Surrogate-model predictions

4H-SiC, complex of the Na interstitial and a Cl-on-C substitution; ML-predicted HSE06; binding energy (positive if they attract) (between neutral defects) 1.47 eV
monoclinic HfO₂, complex of the Cu interstitial and a Hf vacancy; ML-predicted HSE06; binding energy (positive if they attract) (between neutral defects) 6.87 eV